Estimated by a model fitted to DFT

NdCd(110) (Pm3̄m) grown on VB(010) (Cmcm) | ML-r²SCAN+rVV10 | ideal work of separation 3.19 J m-2
PtSn₂(111) (Fm3̄m) grown on TlInSe₂(100) (I4/mcm) | ML-r²SCAN+rVV10 (remark: this method failed a lab check: work of separation) | ideal work of separation 0.39 J m-2
PtTe(0001) (R3̄m) grown on In(110) (I4/mmm) | ML-r²SCAN+rVV10 | ideal work of separation 0.73 J m-2
R-3m PdCoO2(01-12) on Fd-3m Fe3O4(100) | ML-r²SCAN+rVV10 | ideal work of separation 2.49 J m-2